A fitted model's guesses for materials that may not exist:

[an ML model of the study of a defect (r2SCAN, against HSE06's band edges, with one trapped carrier's self-interaction removed)] monoclinic Sc2Si2O7 [No. 12], H_i (remark: further charges may be stable): defect's formation energy in mid-gap, under the growth that favours it = 1.02 eV
[ML-r2SCAN with hybrid band edges] amorphous Si0.8Be0.2O1.8 on GaN (remark: a learned potential made the glass; this method failed a lab check): electron barrier = 4.10 eV